# Machine-learning estimates for possibly hypothetical materials

When ScHfBiPt in Imm2 is calculated with ML-r2SCAN, the spectral reflectance R(λ) at 650 nm is 47.9 %.
When the (210) Ba2HfSe2S2 surface in I4/mmm (from the bulk band edges) is calculated with ML-HSE06, the EA is 3.97 eV.
When Nb4Cu4Si7As in P2/m is calculated with ML-r2SCAN, the energy of the lowest plasmon mode is 19.9 eV.
When CsRbNaCoC6N6 in P-1 is calculated with ML-r2SCAN, the vibrational free energy at 1000 K is -246 meV/atom.
When Y6La2OI2 in C2/m is calculated with ML-r2SCAN, the ρλ along the most favorable axis is 30.5 ×10⁻¹⁶ Ω m².
When FeAsP in P2_1/c is calculated with ML-r2SCAN, the estimated rate of change of the minimum vertical gap with the natural logarithm of volume is -1.31 eV.
When Na2BeSiSe4 in I-42m is calculated with ML-r2SCAN, the elastic constant C66 is 15.1 GPa.
When CaFe4V2O12 in Cmce is calculated with ML-r2SCAN+U, the largest sphere-integrated spin magnetic moment is 4.00 Bohr magnetons.
When IrNi7 in Fm-3m is calculated with ML-r2SCAN, the root-mean-square Fermi velocity is 3.13 ×10⁵ m/s.
We ran ML-r2SCAN+rVV10 on CsDy2Cl7 in P2_1/c and found that its electron effective mass for density of states calculations is 3.1 mₑ.
We ran ML-r2SCAN on BaSrAu in Cmcm and found that its ħω_p (max) is 3.54 eV.
When AgAsTeO6 in P-31c is calculated with ML-r2SCAN with spin–orbit coupling, the conduction-band spin-splitting constant α is 0.0000 eV Å.
When La2MgZn2 in P4/mbm is calculated with ML-r2SCAN, the density of states at the Fermi energy is 0.91 per eV per atom.
We ran ML-r2SCAN on NaBeAs in P4/nmm and found that its vibrational free energy at 600 K is -109 meV/atom.
We ran ML-r2SCAN shifted to the HSE06 gap on K2Po4O9 in C2/m and found that its Δn(λ → ∞) is 0.098.
When the hydrogen interstitial in TiAs2O7 in C2/c is calculated with ML-r2SCAN with HSE06 band edges (remark: further charges may be stable), the Ec − ε(1+/0) is 0.75 eV.
When Ca2PdPt3 in Cm is calculated with ML-r2SCAN, the interband contribution to ε2 at 3 eV is 11.7.
We ran ML-r2SCAN+rVV10 shifted to the HSE06 gap on C12H12Br2P2In in P-1 and found that its refractive index extrapolated to infinite wavelength is 1.88.
When AlNi3Co4 in Im-3m is calculated with ML-r2SCAN, the interband contribution to ε2 at 3 eV is 12.7.
When SrPdAuZn2 in Imm2 is calculated with ML-r2SCAN, the interband contribution to ε2 at 1.5 eV is 19.6.
We ran ML-r2SCAN on Sc2Fe3 in Fm-3m and found that its spectral reflectance R(λ) at 450 nm is 50.3 %.
When K2NaSc3Re2O13 in Cmme is calculated with ML-r2SCAN, the ZPVE is 65.7 meV/atom.
We ran ML-r2SCAN on Y4ZrIn4Cu3Ir8 in Pmmm and found that its interband contribution to ε2 at 5 eV is 8.8.
When Ba7Nb4CrO20 in P3m1 is calculated with ML-r2SCAN, the electron effective mass in the ab plane is 13.1 mₑ.